{"formula": "MnCaKBr5", "sg": "C2/c", "xc": "ML-r2SCAN+U+rVV10", "estimated band-gap energy [eV]": 4.47}
{"formula": "ZrRb2Cl3F3", "sg": "P-3", "xc": "ML-r²SCAN", "estimated band-gap energy [eV]": 5.02}
{"formula": "GaAg2BaO4", "sg": "I222", "xc": "ML-r²SCAN", "estimated band-gap energy [eV]": 0.00}
{"formula": "SnSe", "sg": "I4/m", "xc": "ML-r2SCAN+rVV10", "estimated band-gap energy [eV]": 0.87}